compound, functional, remark, result
melt-quenched amorphous Ge9S68Sb23, ML-HSE06, a learned potential made the glass, predicted energy gap excluding band tails 2.4 eV
melt-quenched amorphous Mg0.57Si0.36La0.07O1.395, ML-r2SCAN, a learned potential made the glass, predicted Eg including tail states 4.2 eV
"melt-quenched amorphous SiYScOxNy (Si:Y:Sc = 49:39:12, O:N = 95:5)", ML-HSE06, a learned potential made the glass, predicted Eg including tail states 5.2 eV
"melt-quenched amorphous AlSiTiOxNy (Al:Si:Ti = 52:40:8, O:N = 68:32)", ML-r2SCAN, a learned potential made the glass, predicted Eg including tail states 2.3 eV
amorphous Al46Y33Si21 oxide, ML-HSE06, a learned potential made the glass, predicted Eg including tail states 5.5 eV
melt-quenched amorphous Y0.77Si0.17Mg0.06O1.555, ML-HSE06, a learned potential made the glass, predicted Eg including tail states 5.1 eV
"melt-quenched amorphous SiYTaOxNy (Si:Y:Ta = 66:27:7, O:N = 75:25)", ML-HSE06, a learned potential made the glass, predicted Eg including tail states 4.3 eV
melt-quenched amorphous Y0.54Si0.29Al0.12Ti0.05O1.67, ML-HSE06, a learned potential made the glass, predicted Eg including tail states 5.0 eV